# ML estimates

interface between Sn(100) and Nb2C(01−11)
functional: ML-r²SCAN+rVV10
remark: this method failed a lab check
interface separation energy: 2.36 J m⁻²

BiRhSr6Y in P-31c, #163
functional: ML-r²SCAN
remark: without LO-TO splitting
ω_max(Γ): 158 cm^-1

(101)-oriented ordered Zr0.5Ti0.5Te2 surface in P2/m, #10
functional: ML-r²SCAN
work function: 5.05 eV

S2Sc4Zn in Cmcm, #63, neutral V_Sc defect, Sc-rich
functional: ML-r²SCAN+rVV10
formation energy E_f: 1.94 eV